Predictions of a model fitted to DFT for materials that may not exist (not calculations).

## Zr3SiO8 (Immm), (001) surface
ML-r²SCAN results
ionization potential (IP): 7.62 eV

## R-3m RbYS2(0001) on Cmcm SnSe(111)
ML-r²SCAN+rVV10 with HSE06 band edges results
valence-band offset (RbYS2 minus SnSe): 0.28 eV

## CoNa2O6 (P42/mnm, tetragonal)
ML-r²SCAN+U results
E_f: -0.80 eV atom⁻¹

## Sr3V2Pd5Se9O7 (R3m, rhombohedral)
ML-r²SCAN results
average electron effective mass: 1.19 m_0

## amorphous indium-silver-silicon-sulfur (10 at.% In, 7 at.% Ag, 9 at.% Si and 74 at.% S)
ML-r²SCAN+rVV10 results
remark: a learned potential made the glass
elastic modulus: 21.4 GPa

## a-SiO2/(Nd,Sr)O_x/a-HfO2 (Nd:Sr = 50:50 in the interlayer)
ML-r²SCAN results
remark: a learned potential made the glass; this method failed a lab check; the HfO2 is largely crystalline
threshold voltage shift ΔV_th: -0.931 V

## a-Si30.3B11.2O20.5N38
ML-r²SCAN+rVV10 results
remark: a learned potential made the glass
mass density (ρ): 2.64 g/cm3

## Pnma SrRuO3(100) on Pm-3m BaSnO3(100), fit 3
ML-r²SCAN+rVV10 results
remark: this method failed a lab check
interface separation energy: 2.35 J m-2

## ZnGeAs2 (I-42d), Ge and Zn on each other's sites, charge: 0
ML-r²SCAN results
formation energy of a close antisite pair: 0.89 eV

## LiNbO3(11-20) [R3c]/MoS2(0001) [P63/mmc]
ML-r²SCAN+rVV10 with HSE06 band edges results
valence-band offset (LiNbO3 minus MoS2): -2.85 eV

## Fm-3m Ac(111) on Fm-3m TaN(100), fit 2
ML-r²SCAN+rVV10 results
remark: this method failed a lab check
interface separation energy: 1.99 J m-2

## PdSe2 monolayer/Ag(111) interface
ML-r²SCAN+rVV10 with HSE06 band edges results
remark: this method failed a lab check
barrier height Φ_Bn: 0.72 eV